Estimated by a model fitted to DFT

Si-I, Be–H defect pair (Be_Si–H_i) / ML-predicted HSE06 / binding energy (positive if they attract) (Fermi level at the conduction band's bottom): 0.9 eV
HfSiO4 (I41/amd), Ge on Hf's site next to La on Si's site / ML-HSE06 / binding energy (positive if they attract) (Ge_Hf(0) + La_Si(0) → Ge_Hf–La_Si(0)): 1.22 eV
B3 AlAs, C–Ti defect pair (C_As–Ti_Al) / surrogate HSE06 / binding energy (positive if they attract) (C_As(-1) + Ti_Al(+1) → C_As–Ti_Al(0)): 0.47 eV
bixbyite In2O3 (Ia-3), Ag on In's site next to C on O's site / surrogate HSE06 / binding energy (positive if they attract) (Fermi level at mid-gap): 4.32 eV